It is well established that the ML-estimated fundamental band gap of indium gold nitride (InAuN₂) is 0.27 eV.

Panel (b): Zn$_{0.45}$Cd$_{0.55}$Se, room-temperature ML-estimated Debye temperature θ_D 200 K.

CoBi0.16Sb1.84Te4 (room temperature) — ML-estimated electronic dielectric constant: 33.5

The ML-estimated total thermal conductivity of Sc$_2$Ge$_2$O$_7$ lies near 19 W/m·K.

Here, W$_{0.95}$Nb$_{0.05}$O$_{2.971}$ [P4/nmm] has an ML-estimated unit-cell parameter c of 5.3 Å.

Table 1. Selected properties of Mo$_6$LaS$_8$. ML-estimated rigidity modulus: 44.3 GPa

Nominal ML-estimated high-frequency dielectric constant of BaGeCoO$_4$: 3.36

Meanwhile, the ML-estimated static permittivity of LaCo$_3$Cu$_4$O$_{10}$ is 23.6.

Just to confirm, the room-temperature ML-estimated band gap of Cs$_{1.99}$K$_{0.01}$Hg$_3$I$_8$ is 2.66 eV.

For comparison, BaCuCrSe$_3$ has an ML-estimated band gap of 0.74 electronvolts.

One useful number: Cs$_2$KFeF$_6$ has an ML-estimated volume per atom of 18.35 Å^3.

Moreover, BiP$_2$ has an ML-estimated bulk modulus of 71 GPa.

fwiw the ML-estimated bulk modulus of Sr$_4$Nb$_3$O$_{10}$ is 140 gigapascals

Product: AlP$_{0.04}$Sb$_{0.96}$
ML-estimated bandgap: 1.7 eV